Learned estimates of DFT results (not calculations).

Li₂Cr₂TiS₆ (C2/m, No. 12), (10-1)-oriented surface; ML-RPBE; energy of carbon adsorption with the revised Perdew–Burke–Ernzerhof (RPBE) functional: 4.00 eV